Machine-learning estimates, not calculations

{"formula": "P4/mbm Hf3Si2(100) deposited on P4/mmm platinum manganese (110)", "xc": "surrogate r²SCAN+rVV10", "work of separation [J/m²]": 3.78}
{"formula": "Fm-3m lutetium monosulfide (100) deposited on P63/mmc cadmium(0001)", "xc": "surrogate r²SCAN+rVV10", "work of separation [J/m²]": 1.06}
{"formula": "P4/nmm calcium hydride iodide (001) deposited on P4/nmm bismuth oxychloride (001)", "xc": "surrogate r²SCAN+rVV10", "work of separation [J/m²]": 0.32}
{"formula": "Pm-3m HfIr3(110) deposited on P-3m1 tantalum hemicarbide (01-11)", "xc": "surrogate r²SCAN+rVV10", "work of separation [J/m²]": 5.64}
{"formula": "Pm-3m Ca3SnO(110) deposited on Pnma lanthanum scandate (001)", "xc": "surrogate r²SCAN+rVV10", "work of separation [J/m²]": 0.86}
{"formula": "film of molybdenum(110) on magnesium titanate (0001)", "xc": "surrogate r²SCAN+rVV10", "remark": "this method failed a lab check: a work of adhesion's change between two substrates", "work of separation [J/m²]": 1.42}
{"formula": "Al(001) on PdSi(011) (MnP structure)", "xc": "surrogate r²SCAN+rVV10", "remark": "this method has passed no lab check, and failed one on pairs that react", "work of separation [J/m²]": 2.25}
{"formula": "I4/mcm V5Si3(101) on P63/mmc Pt2Si3(0001)", "xc": "surrogate r²SCAN+rVV10", "work of separation [J/m²]": 3.89}
{"formula": "Al(111) on Ta2C(0001) (anti-CdI2 structure)", "xc": "surrogate r²SCAN+rVV10", "remark": "this method has passed no lab check, and failed one on pairs that react", "work of separation [J/m²]": 4.05}
{"formula": "I4/mcm dihafnium silicide (101) deposited on P6222 chromium disilicide (10-10)", "xc": "surrogate r²SCAN+rVV10", "remark": "this method failed a lab check: work of separation", "work of separation [J/m²]": 4.52}
{"formula": "Pa-3 MgTe2(100) on I222 Ag2BaSnS4(001)", "xc": "surrogate r²SCAN+rVV10", "work of separation [J/m²]": 0.75}
{"formula": "Pm-3m MgAg(111) deposited on F-43m cadmium telluride (111)A", "xc": "surrogate r²SCAN+rVV10", "remark": "this method failed a lab check: work of separation", "work of separation [J/m²]": 1.07}
{"formula": "film of silver(001) on tin dioxide (100)", "xc": "surrogate r²SCAN+rVV10", "remark": "this method failed a lab check: a work of adhesion's change between two substrates", "work of separation [J/m²]": 0.99}
{"formula": "P63/m Nb3Se4(11-20) deposited on Pm-3n trimolybdenum silicide (111)", "xc": "surrogate r²SCAN+rVV10", "work of separation [J/m²]": 2.18}
{"formula": "Pnma PtGe(001) on Fm-3m Ag(100)", "xc": "surrogate r²SCAN+rVV10", "work of separation [J/m²]": 1.92}
{"formula": "Pnma zirconium monogermanide (001) deposited on Pbcn MgTe2O5(010)", "xc": "surrogate r²SCAN+rVV10", "remark": "this method failed a lab check: work of separation", "work of separation [J/m²]": 1.08}
{"formula": "Fm-3m holmium monosulfide (100) deposited on Fm-3m hafnium nitride (100)", "xc": "surrogate r²SCAN+rVV10", "work of separation [J/m²]": 1.42}
{"formula": "C2/c Ta6S(001) on Pnma SrH2(100)", "xc": "surrogate r²SCAN+rVV10", "remark": "this method failed a lab check: work of separation", "work of separation [J/m²]": 1.68}
{"formula": "P6/mmm aluminum diboride (10-12) deposited on P6/mmm vanadium diboride (10-12)", "xc": "surrogate r²SCAN+rVV10", "work of separation [J/m²]": 4.64}
{"formula": "P21/m vanadium pentoxide (001) deposited on Cmc21 Ag2GeS3(110)", "xc": "surrogate r²SCAN+rVV10", "work of separation [J/m²]": 0.3}
{"formula": "P63/mmc Ti2InN(0001) deposited on Pm-3m cobalt aluminide (110)", "xc": "surrogate r²SCAN+rVV10", "work of separation [J/m²]": 4.86}
{"formula": "Pm-3m PdCu3(100) deposited on Fm-3m magnesium selenide (100)", "xc": "surrogate r²SCAN+rVV10", "remark": "this method failed a lab check: work of separation", "work of separation [J/m²]": 1.25}
{"formula": "R-3 CaPdF6(01-12) deposited on R-3m cadmium chloride (0001)", "xc": "surrogate r²SCAN+rVV10", "work of separation [J/m²]": 0.13}
{"formula": "film of vanadium(110) on magnesium diboride (10−11)", "xc": "surrogate r²SCAN+rVV10", "remark": "this method has passed no lab check, and failed one on pairs that react", "work of separation [J/m²]": 4.37}
{"formula": "I4/mcm Zr2Si(211) on Pm-3m Ti3AlC(100)", "xc": "surrogate r²SCAN+rVV10", "work of separation [J/m²]": 3.29}
{"formula": "C2/m TaAs2(10-1) on P6/mmm FeSn(10-10)", "xc": "surrogate r²SCAN+rVV10", "work of separation [J/m²]": 1.7}
{"formula": "film of cerium(111) on TaN-terminated ditantalum nitride (10−11)", "xc": "surrogate r²SCAN+rVV10", "remark": "this method has passed no lab check, and failed one on pairs that react", "work of separation [J/m²]": 3.08}
{"formula": "film of copper(001) on calcium tungstate (001)", "xc": "surrogate r²SCAN+rVV10", "remark": "this method failed a lab check: a work of adhesion's change between two substrates", "work of separation [J/m²]": 0.63}
{"formula": "P63/mmc Ta3AlC2(0001) deposited on I4/mcm Ir3Si(101)", "xc": "surrogate r²SCAN+rVV10", "work of separation [J/m²]": 6.38}
{"formula": "I4/mcm Ir3Si(101) deposited on P63/mmc magnesium(0001)", "xc": "surrogate r²SCAN+rVV10", "work of separation [J/m²]": 3.53}
{"formula": "Pnma nickel monosilicide (001) deposited on Pm-3m LuMg(110)", "xc": "surrogate r²SCAN+rVV10", "work of separation [J/m²]": 3.13}
{"formula": "Pnma GdScO3(110) on Cmcm MgTi2O5(110)", "xc": "surrogate r²SCAN+rVV10", "work of separation [J/m²]": 1.8}